Surrogate-model predictions for possibly hypothetical materials (not calculations)

[ML-r²SCAN+rVV10 with HSE06 band edges] P63/mmc TaS2(0001) on P4/nmm BiOF(001) (remark: this method failed a lab check): φ_Bn = 2.87 eV
[ML-r²SCAN+rVV10 with HSE06 band edges] YGa2(11-20)/Sr3V2O8(0001) (remark: this method failed a lab check): φ_Bn = 0.98 eV
[ML-r²SCAN+rVV10 with HSE06 band edges] C2/m NbSb2(001) on Pn-3m SiC2N4(110) (remark: this method failed a lab check): φ_Bn = 2.75 eV
[ML-r²SCAN+rVV10 with HSE06 band edges] TmIn3(110)/BAs(111)B, coincidence cell 3 (remark: this method failed a lab check; 4f levels left out): φ_Bn = 1.37 eV
[ML-r²SCAN+rVV10 with HSE06 band edges] Ti5Se4(110)/CaF2(111) (remark: this method failed a lab check): φ_Bn = 2.38 eV
[ML-r²SCAN+rVV10 with HSE06 band edges] Sb2Te(0001)/orthorhombic ScF3(010) (remark: this method failed a lab check): φ_Bn = 1.88 eV
[ML-r²SCAN+rVV10 with HSE06 band edges] AuSn4(110)/ZnF2(101), coincidence cell 3 (remark: this method failed a lab check): φ_Bn = 1.22 eV
[ML-r²SCAN+rVV10 with HSE06 band edges] YNi2(110)/ScPO4(110) (remark: this method failed a lab check): φ_Bn = 1.62 eV
[ML-r²SCAN+rVV10 with HSE06 band edges] Hf2Si(101)/SrO(100), coincidence cell 2 (remark: this method failed a lab check): φ_Bn = 0.57 eV
[ML-r²SCAN+rVV10 with HSE06 band edges] Fm-3m Ir(111) on I4/mmm Sr2ZnN2(001) (remark: this method failed a lab check): φ_Bn = 1.29 eV
[ML-r²SCAN+rVV10 with HSE06 band edges] Ta2Se3(10-1)/ZnGeN2(100) (remark: this method failed a lab check): φ_Bn = 1.47 eV
[ML-r²SCAN+rVV10 with HSE06 band edges] NbP(001)/Ba2Bi2O5(011) (remark: this method failed a lab check): φ_Bn = 0.46 eV
[ML-r²SCAN+rVV10 with HSE06 band edges] Ti2O(0001)/CdSnP2(110) (remark: this method failed a lab check): φ_Bn = 0.24 eV
[ML-r²SCAN+rVV10 with HSE06 band edges] MoP(10-11)/monoclinic HfO2(111) (remark: this method failed a lab check): φ_Bn = 1.87 eV
[ML-r²SCAN+rVV10 with HSE06 band edges] Ag(100)/GaSb(110) (remark: this method failed a lab check): φ_Bn = 0.56 eV
[ML-r²SCAN+rVV10 with HSE06 band edges] HoHg(100)/SrN6(011) (remark: this method failed a lab check; 4f levels left out): φ_Bn = 0.93 eV
[ML-r²SCAN+rVV10 with HSE06 band edges] Fm-3m Au(111) on P42/m La2Pd2O5(110) (remark: this method failed a lab check): φ_Bn = 1.39 eV
[ML-r²SCAN+rVV10 with HSE06 band edges] LaRh2(100)/RbH(100) (remark: this method failed a lab check): φ_Bn = 0.43 eV
[ML-r²SCAN+rVV10 with HSE06 band edges] NiAl(111)/HgCdO2(100) (remark: this method failed a lab check): φ_Bn = 0.00 eV
[ML-r²SCAN+rVV10 with HSE06 band edges] P63/mmc La(0001) on Fm-3m KF(100) (remark: this method failed a lab check): φ_Bn = 1.03 eV
[ML-r²SCAN+rVV10 with HSE06 band edges] Au(111)/SrO2(001) (remark: this method failed a lab check): φ_Bn = 3.08 eV
[ML-r²SCAN+rVV10 with HSE06 band edges] NbP(101)/Ca4As2O(101), coincidence cell 3 (remark: this method failed a lab check): φ_Bn = 0.75 eV
[ML-r²SCAN+rVV10 with HSE06 band edges] R-3m PdCoO2(01-12) on F-43m ZnS(100) (remark: this method failed a lab check): φ_Bn = 2.12 eV
[ML-r²SCAN+rVV10 with HSE06 band edges] MoN(10-10)/MgS(100) (remark: this method failed a lab check): φ_Bn = 1.30 eV
[ML-r²SCAN+rVV10 with HSE06 band edges] Pt(100)/SrGa2Te4(010) (remark: this method failed a lab check): φ_Bn = -0.09 eV
[ML-r²SCAN+rVV10 with HSE06 band edges] TaN(11-20) [P-6m2]/BaCl2(001) (remark: this method failed a lab check): φ_Bn = 1.48 eV
[ML-r²SCAN+rVV10 with HSE06 band edges] Pt(111)/CaPtO3(010) (remark: this method failed a lab check): φ_Bn = 1.66 eV
[ML-r²SCAN+rVV10 with HSE06 band edges] TmIn3(110)/PbS(100) (remark: this method failed a lab check; 4f levels left out): φ_Bn = -0.38 eV
[ML-r²SCAN+rVV10 with HSE06 band edges] LaPb3(110)/cubic ZnS(110), coincidence cell 2 (remark: this method failed a lab check): φ_Bn = 1.25 eV
[ML-r²SCAN+rVV10 with HSE06 band edges] Ag(100)/La2SiO5(10-1) (remark: this method failed a lab check): φ_Bn = 2.73 eV
[ML-r²SCAN+rVV10 with HSE06 band edges] Pm-3m TbMg(100) on P-3m1 Mg3Sb2(0001), fit 2 (remark: this method failed a lab check; 4f levels left out): φ_Bn = -0.18 eV
[ML-r²SCAN+rVV10 with HSE06 band edges] WN(10-10)/TlBr(110) (remark: this method failed a lab check): φ_Bn = 0.69 eV